Predictions of a model fitted to DFT for real and hypothetical materials (not first-principles results)

ML-r2SCAN+rVV10 predicts that monolayer PdSe2 on a RhTe2 electrode has a unrelaxed work of separation of 0.33 J/m².
ML-r2SCAN gives the (101) surface plane of intermetallic Ti30Al8Zn7Pd29 (I4/mmm, no. 139) a work function of 4.05 eV.
ML-r2SCAN with HSE06 band edges gives the In2AsP(001)–ZrN interface (remark: this method failed a lab check) an electron barrier of -0.04 eV.
ML-RPBE gives the (201) surface plane of intermetallic NiCu2Pt5 (Pbam, no. 55) an adsorption energy of CO by RPBE of -1.52 eV.
ML-r2SCAN gives intermetallic WGa3Ru4 (R-3m, no. 166) a predicted band gap of 0.00 eV.
ML-HSE06 predicts that ordered CuSe0.75S0.25 (Pmm2, no. 25) has a predicted band gap of 0.00 eV.
ML-r2SCAN+rVV10 with HSE06 band edges gives monolayer PtTe2 on a Pb(111) electrode (remark: this method failed a lab check) an electron barrier of 0.62 eV.
ML-r2SCAN+U predicts that tetragonal double perovskite GaSr2SbO6 has a predicted band gap of 2.23 eV.